Surrogate-model predictions

Task: estimate the ML-estimated HSE result for the C_Hf–Si_Hf center in monoclinic hafnium oxide (remark: shallow levels aren't counted).
Answer: transition level above valence band (+2/+1) 0.57 eV